Estimates for ideal, clean interfaces

{"formula": "Pt2B(0001) on a NiO(100) substrate", "xc": "ML-estimated r²SCAN+rVV10", "remark": "this method failed a lab check: work of separation", "work of separation [J/m²]": 1.46}
{"formula": "Ti(10-11) on a Nb3Sn(100) substrate", "xc": "ML-estimated r²SCAN+rVV10", "work of separation [J/m²]": 4.28}
{"formula": "SrTl(110) on a TaAs2(20-1) substrate", "xc": "ML-estimated r²SCAN+rVV10", "work of separation [J/m²]": 1.84}
{"formula": "Cr2AlC(0001) on a RbCaF3(100) substrate", "xc": "ML-estimated r²SCAN+rVV10", "remark": "this method failed a lab check: work of separation", "work of separation [J/m²]": 0.62}
{"formula": "BaTe2(101) on an AlP(100) substrate", "xc": "ML-estimated r²SCAN+rVV10", "work of separation [J/m²]": 0.92}
{"formula": "NdZn(100) on a CuGaS2(110) substrate", "xc": "ML-estimated r²SCAN+rVV10", "remark": "this method failed a lab check: work of separation", "work of separation [J/m²]": 2.08}
{"formula": "VH2(111) on a Si(100) substrate", "xc": "ML-estimated r²SCAN+rVV10", "remark": "this method failed a lab check: work of separation", "work of separation [J/m²]": 1.55}
{"formula": "Fe4N(111) on a LaPt2(111) substrate", "xc": "ML-estimated r²SCAN+rVV10", "work of separation [J/m²]": 3.04}
{"formula": "TiC(100) on a TaAs2(20-1) substrate", "xc": "ML-estimated r²SCAN+rVV10", "work of separation [J/m²]": 1.32}
{"formula": "Nb3Sn(111) on a SnTe(111) substrate", "xc": "ML-estimated r²SCAN+rVV10", "remark": "this method failed a lab check: work of separation", "work of separation [J/m²]": 2.24}
{"formula": "Cr3Si(100) on an AlSb(110) substrate", "xc": "ML-estimated r²SCAN+rVV10", "remark": "this method failed a lab check: work of separation", "work of separation [J/m²]": 2.28}
{"formula": "Pt2Ge(10-11) on a Mo3Al2C(100) substrate", "xc": "ML-estimated r²SCAN+rVV10", "work of separation [J/m²]": 3.82}